Surrogate-model predictions

ML-estimated r2SCAN+rVV10 gives monoclinic Al₂O₃(100) on top of InGaO₃(112̄0) a work of separation of 1.23 J/m². ML-estimated r2SCAN+rVV10 gives NbP(001) on top of MgSe₂(100) (remark: this method failed a lab check: work of separation) a work of separation of 3.04 J/m². ML-estimated r2SCAN+rVV10 predicts that Mg₂V₂O₇(001) on top of ZnTe(110) has a work of separation of 0.29 J/m². ML-estimated r2SCAN+rVV10 gives Pd₄S(110) on top of CoGe(001) a work of separation of 3.41 J/m². ML-estimated r2SCAN+rVV10 predicts that HoMg(100) on top of Gd₃GaO₆(110) (remark: this method failed a lab check: work of separation) has a work of separation of 2.03 J/m². ML-estimated r2SCAN+rVV10 gives MgB₄(100) on top of hexagonal CdSe(101̄0) a work of separation of 0.96 J/m². ML-estimated r2SCAN+rVV10 gives YSi(010) on top of GeS(100) (remark: this method failed a lab check: work of separation) a work of separation of 1.48 J/m². ML-estimated r2SCAN+rVV10 gives ZnWO₄(111) on top of CdTe(100) a work of separation of 0.31 J/m².